Learned estimates of DFT results for materials that may not exist (not calculations)

Cs4CdW2O6F6 (R-3m), (01-12) surface
functional: ML-r2SCAN+rVV10
surface energy γ: 0.4 J m-2

NiCoO4 (P21/c), (010) surface
functional: ML-r2SCAN
surface energy γ: 1.1 J m-2

SnSi2O5 (P-1), (112) surface
functional: ML-r2SCAN
surface energy γ: 0.7 J m-2

(101) Cs$_{2}$Na$_{2}$CrGaF$_{12}$ surface (No. 20)
functional: ML-r2SCAN+U+rVV10
surface energy γ: 0.3 J m-2

(101) ScCo$_{5}$Si$_{2}$ surface (No. 123)
functional: ML-r2SCAN
surface energy γ: 2.1 J m-2

Cs3ReF4 (I-42m), (101) surface
functional: ML-r2SCAN+rVV10
surface energy γ: 0.2 J m-2

(110) Ti$_{8}$Co surface (No. 139)
functional: ML-r2SCAN
surface energy γ: 1.8 J m-2

(100) Al$_{4}$NiGa surface (No. 124)
functional: ML-r2SCAN
surface energy γ: 1.2 J m-2